Machine-learning estimates for real and hypothetical materials (not calculations):

compound & space group & system & method & surface formation energy [J/m2] \\
\hline
orthorhombic K$_2$LiYCoSe$_4$ & Pmmn, No. 59 & (010) surface & ML-r2SCAN meta-GGA & 0.30 \\